crystal, theory, remark, formation energy [eV/atom]
amorphous 94Y2O3·6Ta2O5, ML-r²SCAN+rVV10, a learned potential made the glass, -3.76
amorphous Co54Fe39Sc7 alloy, ML-r²SCAN, a learned potential made the glass, 0.02
amorphous 31.4La2O3·14.6P2O5·29.2MgO·24.8TiO2, ML-r²SCAN+rVV10, a learned potential made the glass, -3.36
amorphous 79.4ZnO·14.8WO3·5.8In2O3, ML-r²SCAN+rVV10, a learned potential made the glass, -1.75
amorphous P39Zn35In26 oxide, ML-r²SCAN+rVV10, a learned potential made the glass, -2.13
amorphous Mo44Ti24Sr23Nb9 alloy, ML-r²SCAN, a learned potential made the glass, 0.33
amorphous Zr59P41, ML-r²SCAN, a learned potential made the glass, -1.07
amorphous Zr66La28Al6 oxynitride with 60% N, ML-r²SCAN+rVV10, a learned potential made the glass, -2.42
amorphous 79Nb2O5·21La2O3, ML-r²SCAN+rVV10, a learned potential made the glass, -3.06
a-In32Se40S28, ML-r²SCAN+rVV10, a learned potential made the glass, -0.48
amorphous Sn48Al28Ga24 oxide, ML-r²SCAN+rVV10, a learned potential made the glass, -2.17
amorphous 83In2O3·5.7La2O3·11.3SnO2, ML-r²SCAN+rVV10, a learned potential made the glass, -1.89